Predictions of a model fitted to DFT for known or invented materials (not simulated directly)

monoclinic Sr7CaMg8P8O4 [C2, monoclinic]
functional: ML-r2SCAN and r2SCAN+rVV10
static relative permittivity: 14.7

rhombohedral AlIn7SiPb7O28 [R-3, rhombohedral]
functional: ML-r²SCAN
static relative permittivity: 18.0